Output of a DFT surrogate for materials that may not exist (not calculations)

compound & space group & method & permittivity at 633 nm (ε2) \\
\hline
Ir4CoGa5 & P4/mmm & ML-r²SCAN & 15.9 \\